Estimated by a model fitted to DFT

Q: What does estimated r2SCAN give for Pd migration by the interstitial mechanism in CaF2 [Fm-3m] (fluorite-type, charge 0)?
A: The migration barrier is 1.06 eV.